- Mg$_{2}$TeO$_{5}$ (space group P2$_{1}$/m, monoclinic): ML-r²SCAN magnetic moment per atom 0.000 Bohr magnetons per atom
- Ba$_{3}$Y$_{4}$O$_{9}$ (space group R3, rhombohedral): ML-r²SCAN magnetic moment per atom 0.000 Bohr magnetons per atom
- Na5LiIn2NHS5 (space group P1): ML-r²SCAN+rVV10 magnetic moment per atom 0.000 Bohr magnetons per atom
- Y2PdGa (space group Pmmn): ML-r²SCAN magnetic moment per atom 0.001 Bohr magnetons per atom
- Y4CdS7 (space group C2/m): ML-r²SCAN magnetic moment per atom 0.000 Bohr magnetons per atom
- Ca$_{6}$Mg$_{2}$P (space group Imm2, orthorhombic): ML-r²SCAN magnetic moment per atom 0.051 Bohr magnetons per atom
- RbKSr$_{5}$Ta$_{8}$O$_{26}$ (space group P4/mmm, tetragonal): ML-r²SCAN magnetic moment per atom 0.000 Bohr magnetons per atom
- TiSn$_{2}$Sb (space group P4$_{2}$/mmc, tetragonal): ML-r²SCAN magnetic moment per atom 0.001 Bohr magnetons per atom
- Ca$_{15}$MgIr$_{4}$O$_{24}$ (space group C2, monoclinic): ML-r²SCAN+U magnetic moment per atom 0.050 Bohr magnetons per atom
- Sc$_{5}$Al$_{2}$C$_{3}$ (space group R$\bar{3}$m, rhombohedral): ML-r²SCAN magnetic moment per atom 0.001 Bohr magnetons per atom
- KAgMo2O6 (space group P4/mmm): ML-r²SCAN magnetic moment per atom 0.000 Bohr magnetons per atom
- sodium nitrate (space group P2$_{1}$2$_{1}$2$_{1}$, orthorhombic): ML-HSE06+D3 magnetic moment per atom 0.000 Bohr magnetons per atom